Machine-learning estimates, not calculations

* Pm-3m VTc(111) on P42/mnm MoO2(100): ML-predicted r²SCAN+rVV10 work of separation 2.93 J/m²
* 413 MAX phase AlTi₄N₃(0001) covered by AlB2-type ThNi₂(101̄1): ML-predicted r²SCAN+rVV10 work of separation 3.9 J/m²
* hexagonal Ru(101̄1) covered by orthorhombic Cu₂GeTe₃(010): ML-predicted r²SCAN+rVV10 work of separation 2.37 J/m²
* orthorhombic InI(111) covered by cubic BaMoO₃(100): ML-predicted r²SCAN+rVV10 (remark: this method failed a lab check: work of separation) work of separation 0.77 J/m²
* CuAu(101)/Ti-terminated 211 MAX-type Ti₂AlC(0001) interface: ML-predicted r²SCAN+rVV10 (remark: this method has passed no lab check, and failed one on pairs that react) work of separation 4.03 J/m²
* Cu₃Au(111)/rock salt-type LiF(001) interface: ML-predicted r²SCAN+rVV10 (remark: this method failed a lab check: a work of adhesion's change between two substrates) work of separation 0.38 J/m²
* hexagonal Hf₂S(0001) covered by γ′-Cu₃Al(001): ML-predicted r²SCAN+rVV10 work of separation 3.65 J/m²
* hexagonal AlN(101̄0) covered by B2 ErMg(110): ML-predicted r²SCAN+rVV10 (remark: this method failed a lab check: work of separation) work of separation 2.38 J/m²
* Fm-3m ThGe(100) on P4/nmm BaHI(001): ML-predicted r²SCAN+rVV10 (remark: this method failed a lab check: work of separation) work of separation 0.34 J/m²
* orthorhombic SrHfO₃(001) covered by tetragonal HgCdTe₂(100) [zincblende (110)]: ML-predicted r²SCAN+rVV10 work of separation 0.66 J/m²
* Pm-3m TmIn3(111) on I4/mmm In(101): ML-predicted r²SCAN+rVV10 work of separation 1.4 J/m²
* Ni(111)/Si-terminated W5Si3-type W₅Si₃(110) interface: ML-predicted r²SCAN+rVV10 (remark: this method has passed no lab check, and failed one on pairs that react) work of separation 4.35 J/m²
* SiO₂(001) (I4̄2d) covered by cubic NiAl(111): ML-predicted r²SCAN+rVV10 (remark: this method failed a lab check: work of separation) work of separation 2.19 J/m²
* SiO₂(100) (P4₁2₁2) covered by perovskite Ti₃AlN(100): ML-predicted r²SCAN+rVV10 (remark: this method failed a lab check: work of separation) work of separation 2.5 J/m²
* L21 Co₂MnSn(111) covered by hexagonal Hf₃Al₃C₅(0001): ML-predicted r²SCAN+rVV10 work of separation 3.97 J/m²
* hexagonal Re(101̄1) covered by γ′-Cu₃Al(021): ML-predicted r²SCAN+rVV10 work of separation 4.29 J/m²